Predictions of a model fitted to DFT for known or invented materials (not calculations).

ML-r2SCAN+rVV10 run on Nb₂O₅(110) (B-type pentoxide structure)/CoAl(110) interface (remark: this method failed a lab check) finished: W_adh (upper limit 2 × metal surface energy) = 1.2 J/m2
ML-r2SCAN+rVV10 run on TiC(001) (rock salt structure)/CuAu(101) interface (remark: this method failed a lab check) finished: W_adh (upper limit 2 × metal surface energy) = 2.1 J/m2
ML-r2SCAN+rVV10 run on TiAl(101) on WC-ended W2C(110) (ζ-Fe2N structure) (remark: this method failed a lab check) finished: W_adh (upper limit 2 × metal surface energy) = 4.1 J/m2
ML-r2SCAN+rVV10 run on Pb(111) on HfN(001) (rock salt structure) (remark: this method failed a lab check) finished: W_adh (upper limit 2 × metal surface energy) = 0.9 J/m2
ML-r2SCAN+rVV10 run on PtSi(011) (MnP structure)/CuAu(101) interface (remark: this method failed a lab check) finished: W_adh (upper limit 2 × metal surface energy) = 2.4 J/m2
ML-r2SCAN+rVV10 run on CuZn(110) on ZrO2(001) (baddeleyite structure) (remark: this method failed a lab check) finished: W_adh (upper limit 2 × metal surface energy) = 1.0 J/m2
ML-r2SCAN+rVV10 run on C-ended W₂C(110) (ζ-Fe2N structure)/Co(0001) interface (remark: this method failed a lab check) finished: W_adh (upper limit 2 × metal surface energy) = 3.5 J/m2
ML-r2SCAN+rVV10 run on NbC(110) (rock salt structure)/Ag(111) interface (remark: this method failed a lab check) finished: W_adh (upper limit 2 × metal surface energy) = 2.5 J/m2